Estimated by a model fitted to DFT

| Compound | Symmetry | System | Theory | Remark | Result |
|---|---|---|---|---|---|
| bixbyite In$_2$O$_3$ | - | defect pair of a C atom occupying an O lattice site and a S atom occupying an O lattice site | ML-HSE06 hybrid DFT | - | E$_b$ (neutral pair from neutral constituents, energy released on pairing) 0.86 eV |
| 4H-SiC | P6$_3$mc | defect pair of an As atom occupying a C lattice site and a Ti atom occupying a C lattice site | surrogate HSE06 hybrid DFT | shallow levels aren't counted | (+1/0) charge transition level above the VBM 2.7 eV |
| ZnTe | - | W$_{i}$ migration, 1+ charge state | estimated r2SCAN meta-GGA | - | migration barrier 1.01 eV |
| beta-Si3N4 | P63/m | Si on N's site next to interstitial Li | surrogate HSE06 hybrid DFT | - | E$_b$ (Si$_{N}^{-1}$ + Li$_{i}^{+1}$ -> (Si$_{N}$-Li$_{i}$)$^{0}$, energy released on pairing) 1.12 eV |
| α-quartz SiO$_2$ | - | defect pair of a B atom occupying a Si lattice site and a Cu atom occupying a Si lattice site | estimated HSE06 hybrid DFT | - | E$_b$ (B$_{Si}^{0}$ + Cu$_{Si}^{+1}$ -> (B$_{Si}$-Cu$_{Si}$)$^{+1}$, energy released on pairing) 1.14 eV |
| AlN | - | defect pair of a K atom occupying an Al lattice site and an interstitial O atom | ML-estimated HSE06 hybrid DFT | - | E$_b$ (K$_{Al}^{-2}$ + O$_{i}^{-2}$ -> (K$_{Al}$-O$_{i}$)$^{-4}$, energy released on pairing) -0.88 eV |
| baddeleyite-type HfO$_2$ | - | defect pair of an Y atom occupying a Hf lattice site and an interstitial K atom | ML-estimated HSE06 hybrid DFT | - | E$_b$ (Y$_{Hf}^{-1}$ + K$_{i}^{+1}$ -> (Y$_{Hf}$-K$_{i}$)$^{0}$, energy released on pairing) 0.35 eV |
| GaN | - | defect pair of a Mn atom occupying a Ga lattice site and an interstitial Mn atom | estimated HSE06 hybrid DFT | shallow levels aren't counted | donor ionization energy (+1/0) 0.92 eV |
| alpha-SnO | - | defect pair of an As atom occupying an O lattice site and a missing Sn atom | ML-HSE06 hybrid DFT | - | E$_b$ (As$_{O}^{-1}$ + v$_{Sn}^{-2}$ + 2 h⁺ -> (As$_{O}$-v$_{Sn}$)$^{-1}$, energy released on pairing) 1.43 eV |
| GaAs | - | defect pair of a Cd atom occupying a Ga lattice site and a missing Ga atom | ML-estimated HSE06 hybrid DFT | shallow levels aren't counted | (-2/-3) charge transition level above the VBM 0.82 eV |
| beta-Ga$_2$O$_3$ | C2/m | defect pair of a Mo atom occupying a Ga lattice site and a P atom occupying a Ga lattice site | surrogate HSE06 hybrid DFT | - | E$_b$ (Mo$_{Ga}^{+2}$ + P$_{Ga}^{+2}$ -> (Mo$_{Ga}$-P$_{Ga}$)$^{+4}$, energy released on pairing) -1.11 eV |
| Ge | - | defect pair of a substitutional Pt impurity and an interstitial Be atom | ML-estimated HSE06 hybrid DFT | shallow levels aren't counted | (+1/0) charge transition level above the VBM 0.07 eV |
| WS$_2$ | P6$_3$/mmc | Cr$_{i}$ migration, bulk 2H, neutral charge state | surrogate HSE06 hybrid DFT | - | migration barrier 1.03 eV |
| cubic BN | - | defect pair of a Be atom occupying a B lattice site and a Sn atom occupying a B lattice site | ML-HSE06 hybrid DFT | - | E$_b$ (neutral pair from neutral constituents, energy released on pairing) 6.15 eV |
| anatase TiO$_2$ | - | defect pair of a Ge atom occupying a Ti lattice site and a Sr atom occupying a Ti lattice site | ML-estimated HSE06 hybrid DFT | - | E$_b$ (Ge$_{Ti}^{0}$ + Sr$_{Ti}^{+1}$ -> (Ge$_{Ti}$-Sr$_{Ti}$)$^{+1}$, energy released on pairing) 0.41 eV |
| InGaZnO$_4$ | P2/m | defect pair of an Al atom occupying a Ga lattice site and a Ga-on-O antisite defect, ordered alloy | ML-predicted HSE06 hybrid DFT | shallow levels aren't counted | (+3/+1) charge transition level above the VBM 1.91 eV |
| sinoite (Si$_2$N$_2$O) | - | defect pair of a Ga atom occupying an O lattice site and a Zr atom occupying a Si lattice site | ML-HSE06 hybrid DFT | - | E$_b$ (neutral pair from neutral constituents, energy released on pairing) 0.92 eV |
| ZnO | - | Au$_{i}$ migration, 3+ charge state | ML-predicted r2SCAN meta-GGA | - | migration barrier 1.26 eV |
| Si | - | defect pair of an interstitial Cu atom and a Si interstitial | ML-predicted HSE06 hybrid DFT | - | E$_b$ (Cu$_{i}^{0}$ + Si$_{i}^{0}$ -> (Cu$_{i}$-Si$_{i}$)$^{0}$, energy released on pairing) 1.43 eV |
| ordered Hf$_{0.5}$Zr$_{0.5}$O$_2$ | Pc | defect pair of a Ca atom occupying a Hf lattice site and a missing O atom, ordered alloy | ML-HSE06 hybrid DFT | - | E$_b$ (Ca$_{Hf}^{-2}$ + v$_{O}^{+1}$ -> (Ca$_{Hf}$-v$_{O}$)$^{-1}$, energy released on pairing) 0.89 eV |
| α-Al$_2$O$_3$ | - | defect pair of a Cl atom occupying an O lattice site and an interstitial F atom | estimated HSE06 hybrid DFT | shallow levels aren't counted | (+1/0) charge transition level above the VBM 1.4 eV |
| hafnon (HfSiO$_4$) | - | defect pair of a B atom occupying a Si lattice site and an interstitial Fe atom | ML-HSE06 hybrid DFT | - | E$_b$ (neutral pair from neutral constituents, energy released on pairing) 4.21 eV |
| 2H-MoS$_2$ | P6$_3$/mmc | defect pair of a Ga atom occupying a Mo lattice site and a N atom occupying a S lattice site | estimated HSE06 hybrid DFT | - | E$_b$ (neutral pair from neutral constituents, energy released on pairing) 0.35 eV |
| cubic Sc$_2$O$_3$ | Ia$\bar{3}$ | defect pair of a Ca atom occupying a Sc lattice site and a La atom occupying a Sc lattice site | ML-estimated HSE06 hybrid DFT | shallow levels aren't counted | acceptor ionization energy (0/-1) 0.77 eV |
| MgO | - | defect pair of a F atom occupying an O lattice site and a missing Mg atom | ML-predicted HSE06 hybrid DFT | shallow levels aren't counted | acceptor ionization energy (0/-1) 0.72 eV |
| zinc-blende ZnS | F-43m | Al on Zn's site next to Ge on Zn's site | ML-estimated HSE06 hybrid DFT | - | E$_b$ (neutral pair from neutral constituents, energy released on pairing) 0.18 eV |
| diamond (C) | - | defect pair of a substitutional Au impurity and a substitutional Si impurity | ML-estimated HSE06 hybrid DFT | shallow levels aren't counted | (-1/-2) charge transition level below the CBM 0.39 eV |
| BAs | F$\bar{4}$3m | Cr$_{i}$ migration, zinc-blende, 3+ charge state | estimated r2SCAN meta-GGA | - | migration barrier 2.48 eV |
| wurtzite BeO | P63mc | C on O's site next to interstitial H | ML-estimated HSE06 hybrid DFT | - | E$_b$ (C$_{O}^{-2}$ + H$_{i}^{-1}$ -> (C$_{O}$-H$_{i}$)$^{-3}$, energy released on pairing) -0.8 eV |
| rhombohedral LaAlO$_3$ | R$\bar{3}$c | defect pair of a Mn atom occupying a La lattice site and a Sr atom occupying a La lattice site | ML-predicted HSE06 hybrid DFT | - | E$_b$ (Mn$_{La}^{+2}$ + Sr$_{La}^{-1}$ -> (Mn$_{La}$-Sr$_{La}$)$^{+1}$, energy released on pairing) 0.41 eV |
| ZrO$_2$ | P4$_2$/nmc | diffusion of the Hf$_{Zr}$-v$_{Zr}$ complex, tetragonal, 4- charge state | estimated r2SCAN meta-GGA | - | migration barrier 3.18 eV |